Predictions of a model fitted to DFT for materials that may not exist (not first-principles results)

| Compound | Symmetry | Case | Method | Remark | Result |
|---|---|---|---|---|---|
| TaTe4Cl homobilayer | - | - | ML-r2SCAN+rVV10 | this method failed a lab check | work of separation 0.308 J/m² |
| YSi2(10-10) (P6/mmm)/KTaO3(100) (Pm-3m) stack | - | - | ML-r2SCAN+rVV10 with HSE06 band edges | this method failed a lab check | electron barrier -0.13 eV |
| ScCuSi | Pnma | - | ML-DFT (r2SCAN) | - | mean linear thermal expansion at 300 K 11.5 ppm/K |
| amorphous ZnO–SnO2–SiO2–WO3 (41 mol% ZnO, 30 mol% SnO2, 16 mol% SiO2, 13 mol% WO3) | - | - | ML-DFT (r2SCAN) | a learned potential made the glass | static dielectric constant 12.2 |
| C10H8MgN6O4S2 | P-1 | - | ML-r2SCAN+rVV10 | without LO-TO splitting | top optical phonon 3374 cm-1 |
| orthorhombic LiScS2 | Pnma | (0 0 1)-oriented surface | ML-r2SCAN+D4 | - | ionization energy 6.20 eV |
| orthorhombic CdIn2GeN4 | Pmn21 | - | ML-HSE06+D3 | - | predicted band gap 1.44 eV |
| amorphous Ge48As25Se27 (at.%) | - | - | an ML model of a learned potential | - | density 4.76 g/cm³ |
| amorphous Si19Te81 | - | - | an ML model of a learned potential | - | density 4.91 g/cm³ |
| Rh(111) on InTaO4(010) (wolframite structure) | - | - | ML-r2SCAN+rVV10 | this method failed a lab check | work of separation 1.62 J/m² |
| tetragonal ZrSeF2 | I-4m2 | - | ML-r2SCAN+rVV10, averaged at 300 K | - | mean hole mass 0.67 mₑ |
| amorphous Hf0.58Al0.42O1.24N0.37 | - | - | ML-r2SCAN with HSE06's shift | a learned potential made the glass; this method failed a lab check | predicted Tauc gap 4.12 eV |
| GaSb(110) (F-43m)/SrZn2P2(10-11) (P-3m1) heterojunction, coincidence cell 2 | - | - | ML-r2SCAN+rVV10 with HSE06 band edges | - | valence offset (film less substrate) 0.14 eV |
| Sr3CaI8 | R-3m | - | ML-r2SCAN+rVV10 | - | hole mass 1.26 m_e |
| cubic EuSc2O4 | Fd-3m | - | ML-DFT (r2SCAN) | - | predicted band gap 0.17 eV |
| monolayer WSi2N4 on Ag(111) | - | - | ML-r2SCAN+rVV10 | - | unrelaxed work of separation 0.45 J/m² |
| amorphous WO3–La2O3–TiO2 (84.8 mol% WO3, 8.7 mol% La2O3, 6.5 mol% TiO2) | - | - | ML-DFT (r2SCAN) | a learned potential made the glass | static dielectric constant 11.6 |
| Cu(110)/1L-WSSe (S side down) junction | - | - | ML-r2SCAN+rVV10 with HSE06 band edges | this method failed a lab check | electron barrier 0.42 eV |
| Sr6ScAl(GaO3)6 | R-3 | (31-42) surface | ML-DFT (r2SCAN) | - | surface energy 1.26 J/m2 |
| Ba2ZrO4(110) (I4/mmm)/HfPdSn(100) (F-43m) heterojunction | - | - | ML-r2SCAN+rVV10 with HSE06 band edges | - | valence offset (film less substrate) -3.24 eV |
| monoclinic Ag3CuF7 | Cc | (1 1 -1)-oriented surface, from the bulk band edges | ML-r2SCAN+U | - | ionization energy 7.27 eV |
| β-Ga2O3/β-(AlxGa1−x)2O3 (x = 0.75) heterostructure, strained to β-Al0.25Ga1.75O3 (−201) | - | - | an ML model of a dielectric-dependent hybrid+SOC | this method failed a lab check | electron barrier from the first layer into the second 1.23 eV |
| Ba3Pd2Cu2 | R-3m | - | ML-r2SCAN+rVV10 | - | bulk modulus 24.8 GPa |
| amorphous Ag56Zn44 oxide | - | - | ML-r2SCAN+rVV10 | a learned potential made the glass | Young's modulus 67 GPa |